According to ML-r2SCAN+rVV10, a Rb2HgO2(001)/CuInSe2(110) stack (remark: this method failed a lab check) has a work of separation of 0.21 J m-2.
At the ML-rev-vdW-DF2 level, Nb2Te5 in P2_1/m, No. 11 shows a formation energy from the elements of -0.39 eV/atom.
According to ML-r²SCAN, an isolated Nb impurity in fcc Cu has an impurity solution energy relative to its pure element of 1.32 eV.
At the ML-r²SCAN level, La3Au on amorphous HfO2 (remark: a learned potential made the glass; this method failed a lab check) shows a WF_eff of 3.28 eV.
At the ML-GGA-PBEsol level, the (111) surface plane of CrReW2 in Fm-3m, No. 225 shows a workfunction of 4.26 eV.
According to ML-r2SCAN on a learned potential's paths, Y migration by the interstitial mechanism in Y3Ni2 in Cmmm (path: the easiest) has a diffusion barrier of 0.31 eV.
According to ML-r2SCAN+rVV10, glassy Al25.9Sr7.3K6Si3.9O56.9 (remark: a learned potential made the glass) has a formation energy relative to the pure elements of -3.13 eV/atom.
At the ML-r2SCAN with HSE06 band edges level, an Y-on-Ti substitution (Y(Ti)) in ordered Hf0.75Ti0.25O2 in I-42m, No. 121 (at the defect's most favorable μ limit) (remark: further charges may be stable) shows a defect formation energy at mid-gap of 0.47 eV.
At the ML-r²SCAN level, glassy La14.1Si11.9Y6.5Ta3.6O63.8 (remark: a learned potential made the glass) shows an energy of formation (E_form) of -3.43 eV/atom.
At the ML-r²SCAN level, the α-Ga2O3(0001)–CoSi interface shows a γ_int of 0.71 J m-2.
According to ML-r2SCAN with HSE06 band edges, the Ge(100)–W2B interface (remark: this method failed a lab check) has an n-type Schottky barrier height of 0.56 eV.
According to ML-HSE06, As3InSb4 in R-3m, No. 166 has a predicted electronic band gap of 0.00 eV.
According to ML-r2SCAN with HSE06 band edges, interstitial H in Cu2HgSiTe2S2 in Fmm2 (in the growth that favours it most) (remark: further charges may be stable) has a defect formation energy at mid-gap of 1.37 eV.
According to ML-HSE06, C12H14N4O5 in P-1 has an electronic contribution to the dielectric constant of 2.90.
At the ML-r2SCAN+rVV10 level, a BaF2(111)/CaSc2O4(001) stack (remark: this method failed a lab check) shows a work of separation of 0.96 J m-2.
According to ML-r²SCAN, O8PbSrU2 in Cm, No. 8 has a compression modulus of 110 GPa.
At the ML-r2SCAN+rVV10 level, one aluminum and one potassium atom with their lattice sites swapped in Al2K3Sb3 in Cmcm, No. 63 (charge: 0) shows an E_f (close antisite pair) of 2.32 eV.
According to ML-r2SCAN+rVV10 with HSE06 band edges, Hg on the Cd site (Hg(Cd)) in ordered Cd0.5Hg0.5Te in I-42d, No. 122 (at the defect's most favorable μ limit) (remark: further charges may be stable) has a defect formation energy at mid-gap of 0.04 eV.
At the ML-r²SCAN level, AuCa6In2 in P4_2/mnm, No. 136 shows a modulus of rigidity of 18.4 GPa.
According to ML-r²SCAN, the diamond(100)–TiNi3 interface has a γ_int of 3.76 J m-2.
According to ML-r²SCAN, AlCo2Cr7Pd14 in P6_3mc, No. 186 has a compression modulus of 158 GPa.
According to ML-r2SCAN+rVV10, TlSb2 in P21/c has a formation energy from the elements of 0.01 eV/atom.
According to ML-r2SCAN with HSE06's shift, amorphous Si63Hf21Ca16 oxide (remark: a learned potential made the glass; this method failed a lab check) has a predicted Tauc gap of 6.35 eV.
According to ML-r²SCAN, Ca2FeO6W in P-1, No. 2 (remark: without LO-TO splitting) has a highest Γ-point phonon frequency of 804 cm-1.
At the ML-r²SCAN level, the (100) surface plane of Ag31NaSe31Ti6 in Cm, No. 8 shows a surface energy per unit area of 0.23 J m-2.
According to ML-r2SCAN with HSE06 band edges, W on Al's site in Al4SnO7 in Pmn21 (remark: further charges may be stable) has a (0/−) thermodynamic transition level above the valence band edge of 4.19 eV.
At the ML-r2SCAN with hybrid band edges level, 1L-WSe2 with an a-Si0.8In0.2O1.9 overlayer (remark: a learned potential made the glass; this method failed a lab check) shows a conduction band offset (Si0.8In0.2O1.9 relative to WSe2) of 0.62 eV.
At the ML-HSE06 level, Ge3O8Ti in Pmm2, No. 25 shows a predicted electronic band gap of 3.57 eV.
According to ML-r²SCAN, O11Se3Ti3 in Pn-3, No. 201 has a formation energy from the elements of -2.06 eV/atom.
According to ML-r2SCAN+rVV10 with HSE06 band edges, monolayer PbI2 on Cu(111) (remark: this method failed a lab check) has an n-type Schottky barrier height of -0.14 eV.
At the ML-r2SCAN+rVV10 level, an YGa2(10-11)/HoNiSb(110) stack (remark: this method failed a lab check) shows a work of separation of 1.96 J m-2.
At the ML-r2SCAN+rVV10 with HSE06 band edges level, Fm-3m Rb2S(111) on Fd-3m Si(110), fit 2 shows a band offset VBM(Rb2S) − VBM(Si) of -0.11 eV.